Estimates, from a fitted model

Columns: ML-estimated band gap E_g [eV]; ML-estimated enthalpy of formation from the elements [eV/atom]; ML-estimated Debye θ [K]
GaP0.2Sb0.8: 0.87 -0.27 290
Zr0.4Ti0.6Se2: 0.25 -1.31 220
BrMoNa3O4: 4.46 -2.09 290
Sr0.85Ba0.15O: 5.09 -3.03 390
BrSSc: 3.07 -2.12 240
ZnBi1.85Sb0.15O6: 1.70 -1.13 370
B2HoTe3: 1.11 -0.64 210
CdO7Si2Sr2 (space group P-42_1m): 5.41 -3.03 440
Tm0.97Yb0.03I3: 3.52 -1.56 120
Sn0.9824Te0.99O0.01: 0.21 -0.31 200
K3Ta2AsTe11: 0.86 -0.52 140
GeHg2S3Se2Sr: 2.20 -0.80 190
MoO7V3: 0.32 -2.42 550
Zn2ZrS4: 2.09 -1.31 300
Gd2HgSe4: 1.42 -1.56 170
Nd0.8Y0.2N: 1.32 -1.70 430